Machine-learning estimates, not calculations

Task: estimate the ML-estimated r2SCAN+rVV10 result for orthorhombic RuAs2(101) on tetragonal BiOF(001).
Answer: separation work 0.45 J/m^2